Task: estimate the ML-r2SCAN+rVV10 result for amorphous 74SnO2-12.5GeO2-9.4ZnO-4.2In2O3 (mol%) (remark: a learned potential made the glass).
Answer: formation energy -1.7 eV/atom

Task: estimate the ML-r2SCAN result for the neutral V_O defect in CdGeO3 (space group Pnma) (O-rich growth conditions).
Answer: formation energy 4.2 eV

Q: What does ML-r2SCAN give for YCu2AlSi (space group I4mm)?
A: The plasma frequency is 5.9 eV.

Q: What does ML-r2SCAN give for the Ni2Si–H-terminated diamond(001) interface?
A: The interface energy is 2.2 J/m².

Task: estimate the ML-r2SCAN+rVV10 with HSE06 band edges result for the Pb(100)–MoSSe monolayer (Se side down) interface (remark: this method failed a lab check).
Answer: electron barrier 0.6 eV

Q: What does ML-r2SCAN+rVV10 give for the Al(100)–ZrS3 monolayer interface?
A: The unrelaxed work of separation is 0.7 J/m².

Task: estimate the ML-r2SCAN result for a FePt(100) slab (space group Pnma).
Answer: work function 4.6 eV

Q: What does ML-r2SCAN with hybrid band edges give for the a-Si0.7B0.3O1.85/MoS2 monolayer heterojunction (remark: a learned potential made the glass; this method failed a lab check)?
A: The electron barrier is 3.5 eV.

Q: What does ML-r2SCAN+rVV10 give for Cs2Ga2As2O (space group C2/m)?
A: The hole mass is 1.0 m_e.

Q: What does ML-PBEsol give for NaLa2Sn2SBr (space group R3m)?
A: The bulk modulus is 39 GPa.

Q: What does ML-r2SCAN with hybrid band edges give for amorphous Ca0.9Mg0.1O1 on Ge (remark: a learned potential made the glass; this method failed a lab check)?
A: The electron barrier is 2.1 eV.

Q: What does ML-r2SCAN give for Mg3TaIr4 (space group Im-3m)?
A: The shear modulus is 107 GPa.

Task: estimate the ML-r2SCAN+rVV10 result for the Ru(10-10)–WS2 monolayer interface.
Answer: unrelaxed work of separation 1.6 J/m²

Q: What does ML-r2SCAN give for YNi4B2 (space group P42/mnm)?
A: The bulk modulus is 198 GPa.

Task: estimate the ML-r2SCAN+rVV10 result for amorphous La84Si16 oxide (remark: a learned potential made the glass).
Answer: density 5.9 g/cm³

Task: estimate the ML-r2SCAN result for BaPtPdO3 (space group Cm) (remark: without LO-TO splitting).
Answer: highest zone-center phonon 648 cm⁻¹